Output of a DFT surrogate for real and hypothetical materials (not calculations)

monoclinic Cl3Fe2H8MnN in P21/c, monoclinic; ML-r²SCAN+rVV10; conduction-band effective mass: 14.9 m_0